Estimates, from a fitted model

Columns: ML-estimated longitudinal acoustic velocity [km/s]; ML-estimated thermal conductivity λ [W m⁻¹ K⁻¹]
K8Zn16.02Cu1.98Sb28 is 3.4 1.39
Li4HfS4 (space group P-1) is 4.6 2.28
Ba0.92Ni4Sb6.2Sn5.8 is 4.3 16.7
SbS is 3.2 1.44
Hf0.52Mg0.48CoSb is 4.7 14.6
Cu2Ga0.02Ge0.98Se3 (space group Imm2) is 3.7 1.78
IrTi2S is 5.5 8.4
AgBi2MgO8 is 4.7 3.84
W0.97Ta0.03Se2 is 3.4 24.0
Ti3Si is 7.0 11.6
MoCoV is 6.1 14.3
FeRhZr is 5.2 9.9
Co9NdGe4 is 5.3 6.1
Sb3Te3P3WO9 is 3.2 1.67
CaSr5O6 is 6.1 4.57
Eu3.78Yb0.22Bi3 is 2.8 1.05